Rough figures, taken from calculations and perturbed at random

Crystal	Symmetry	Case	Method	Remark	Result
4H-SiC	-	single P atom replacing C with the P_C substitutional defect as its nearest neighbour	approximate HSE06	-	binding energy (positive if they attract) (between neutral defects) -0.39 eV
cubic BN	-	O on N's site next to a vacancy of B	approximate HSE06	-	fixed-charge binding energy (q = 0) 2.9 eV
Hf0.5Zr0.5O2 in hafnia's polar orthorhombic form, with Hf and Zr in alternate (001) planes	-	Al on Hf's site next to Ga on Hf's site	approximate HSE06	the host may rearrange around Al_Hf–Ga_Hf(0)	binding energy of the complex formed via Al_Hf(0) + Ga_Hf(0) → Al_Hf–Ga_Hf(0) 1.67 eV
bixbyite In2O3	-	N_O-F_i pair	approximate HSE06	N_O–F_i can rearrange into a lower defect; F_i can rearrange into a lower defect	binding energy with the Fermi level at the conduction band's bottom -0.39 eV
zinc-blende SiGe	F-43m	B-on-Ge substitution next to one Sb atom in place of a host Si atom, an ordered alloy	approximate HSE06	-	reaction energy gain for B_Ge(-1) + Sb_Si(+1) → B_Ge–Sb_Si(0) 0.52 eV
alpha-Al2O3	R-3c	C_O-V_O complex	approximate HSE06	the host may rearrange around C_O–v_O(-3); a lower state of C_O–v_O(-3) may be missing	binding energy associated with C_O(-2) + v_O(-1) → C_O–v_O(-3) 0.67 eV
HfSiO4	I41/amd	silicon on the hafnium site next to an oxygen vacancy	approximate HSE06	-	defect-pair binding energy for Si_Hf(-1) + v_O(0) → Si_Hf–v_O(-1) 0.77 eV
wurtzite ZnO	-	nearest-neighbor pair of a vacant oxygen site and fluorine at an oxygen site	approximate HSE06	-	reaction energy gain for F_O(+1) + v_O(0) → F_O–v_O(+1) 0.22 eV
polar orthorhombic HfO2	-	Y on Hf's site next to Y on Hf's site	approximate HSE06	-	neutral-state association energy 0.81 eV
Ge-I	-	N replacing a Ge atom paired with an extra, interstitial O atom	approximate HSE06	-	binding energy (positive if they attract) (between neutral defects) -0.38 eV
zinc-blende GaAs	F-43m	substitutional Cu on the Ga site and As occupying one Ga site side by side	approximate HSE06	-	pair binding energy at total charge -1 0.76 eV
bixbyite Y2O3	-	N on the O sublattice and the N-on-O substitution side by side	approximate HSE06	-	association energy for N_O(+1) + N_O(+2) → N_O–N_O(+3) 4.41 eV
Si-I	-	substitutional As on the Si site and an extra O atom between lattice sites side by side	approximate HSE06	-	pair binding energy for a Fermi level at the conduction band's bottom 0.15 eV
diamond (C)	-	S on C's site next to a vacancy of C	approximate HSE06	-	energy released by the reaction S_C(+1) + v_C(-1) → S_C–v_C(0) 9.24 eV
hexagonal GaN	-	1NN complex of C at a site normally held by N with In occupying one Ga site	approximate HSE06	-	binding energy associated with C_N(-1) + In_Ga(0) → C_N–In_Ga(-1) -0.26 eV
monoclinic ZrO2	-	first-neighbour pair formed by one N atom in place of a host O atom and the C-on-O substitution	approximate HSE06	a level of C_O–N_O may be missing	binding energy of the pair in charge state +1 2.6 eV
monoclinic Ga2O3	-	nearest-neighbor pair of F in place of one O atom and Al on the Ga site	approximate HSE06	-	binding energy evaluated at mid-gap 0.36 eV
rutile SnO2	-	In on the Sn site paired with a N_O substitution	approximate HSE06	-	energy gain upon In_Sn(-1) + N_O(0) → In_Sn–N_O(-1) 0.07 eV
wurtzite AlN	-	nearest-neighbor pair of a vacancy on the N site and an Y atom occupying an Al site	approximate HSE06	-	fixed-charge binding energy (q = +2) 0.88 eV